| formula | symmetry | functional | remark | result |
|---|---|---|---|---|
| crystalline Nb3ZrN4/HfSiO4 stack, with 4.5 O/nm² at the interface | - | ML-DFT (r2SCAN) | a learned potential made the glass; this method failed a lab check | EWF 5.1 eV |
| Mo(110) on WO3(001) (monoclinic tungsten trioxide structure) | - | ML-r2SCAN+rVV10 with HSE06 band edges | - | n-type Schottky barrier height 0.1 eV |
| a-SiO2/(Ba,Be)O_x/a-HfO2 (Ba:Be = 50:50 in the interlayer) | - | ML-DFT (r2SCAN) | a learned potential made the glass; this method failed a lab check; the HfO2 is largely crystalline | Vth change -0.83 V |
| MgHgS2 | I-42d | ML-DFT (r2SCAN) | - | high-frequency relative permittivity 5.5 |
| junction between In0.375Ga0.625As0.375Sb0.625 and Cd0.9375Mg0.0625S0.75Te0.25, strained to InAs (001) | - | ML-HSE06+SOC | this method failed a lab check | band offset CBM(Cd0.9375Mg0.0625S0.75Te0.25) − CBM(In0.375Ga0.625As0.375Sb0.625) 0.0 eV |
| GeN | Pnnm | ML-DFT (r2SCAN) | - | bulk modulus B 97 GPa |
| SrGdCuSe3 | Pnma | ML-r2SCAN+rVV10 | - | hole eff. mass 1.0 m_e |
| amorphous Si22Te78 | - | ML-hybrid DFT (HSE06) | a learned potential made the glass | predicted energy gap excluding band tails 1.6 eV |
| Na3RhIn2P3(11-20) surface | P-62m | ML-DFT (r2SCAN) | - | surface energy γ 0.6 J m⁻² |
| crystalline Ti3Cd/ZrO2 stack, with 7 O/nm² at the interface | - | ML-DFT (r2SCAN) | a learned potential made the glass; this method failed a lab check | EWF 3.6 eV |
| SrF2(110) with a CoAl(110) overlayer | - | ML-r2SCAN+rVV10 with HSE06 band edges | - | n-type Schottky barrier height 3.4 eV |
| Al0.9Zr0.1O1.55/GaSb heterojunction | - | ML-r2SCAN with hybrid band edges | a learned potential made the glass; this method failed a lab check | CBO (Al0.9Zr0.1O1.55 relative to GaSb) 2.5 eV |
| monolayer PdSe2 on Ru(10-11) | - | ML-r2SCAN+rVV10 with HSE06 band edges | this method failed a lab check | n-type Schottky barrier height 1.1 eV |
| Zn2Cd2Te3S | C2 | ML-r2SCAN+rVV10 | - | ΔE_f -0.6 eV/atom |
| MoB deposited on BP(001) | - | ML-r2SCAN with HSE06 band edges | this method failed a lab check | n-type Schottky barrier height 1.3 eV |
| amorphous Ni44Co28P28 | - | ML-DFT (r2SCAN) | a learned potential made the glass | formation energy -0.3 eV/atom |